Machine-learning estimates for possibly hypothetical materials (not first-principles results)

compound & symmetry & system & theory & remark & result \\
\hline
BaCuTeF & P4/nmm, #129 & Ba-on-Cu antisite & ML-HSE06 & further charges may be stable & (+/0) donor level above the valence band 1.8 eV \\
Pd5Ni2 & C2/c & (110) surface & ML-r2SCAN & - & E_vac − E_F 4.7 eV \\